Surrogate-model predictions

Crystal  Theory  Remark  Work of separation W_sep [J/m²]
Pm-3m HoRh(110) on I41/amd ZrSiO4(110)  ML-predicted r2SCAN+rVV10  this method failed a lab check: work of separation  1.47
B6O(01-12) covered by WO3(001)  ML-predicted r2SCAN+rVV10  -  2.23
CoGa(110) covered by Pd2B(110)  ML-predicted r2SCAN+rVV10  -  2.59
AcH2(111) covered by AlTi4N3(0001)  ML-predicted r2SCAN+rVV10  -  2.13
P63/mmc Ti(0001) on Fd-3m YNi2(111)  ML-predicted r2SCAN+rVV10  -  3.42
LiPb(10-11) covered by Fe3Al2Si4(001)  ML-predicted r2SCAN+rVV10  -  1.81
V3Sb(111) covered by MoC(10-10)  ML-predicted r2SCAN+rVV10  -  4.67
Ta5Ge3(110) covered by TmAu(100)  ML-predicted r2SCAN+rVV10  -  3.5
Si(111) covered by PtSn(10-10)  ML-predicted r2SCAN+rVV10  this method failed a lab check: work of separation  2.06
Ti3InN(110) covered by RuAl(110)  ML-predicted r2SCAN+rVV10  -  4.74
Pnma PtSi(101) on Fm-3m Pt(111)  ML-predicted r2SCAN+rVV10  -  3.55
BaCu2S2(001) covered by RuAl(100)  ML-predicted r2SCAN+rVV10  this method failed a lab check: work of separation  3.41